ML estimates for materials that may not exist (not first-principles results).

Calculations on Sr5Al3SnPtAu in P-6m2 with ML-DFT (r2SCAN) yield a cohesive energy per atom of 3.6 eV per atom.

With ML-DFT (r2SCAN), we obtain for tetragonal Zn₂Rh₅SiAs₂ in P4/mbm a cohesive energy per atom of 4.5 eV per atom.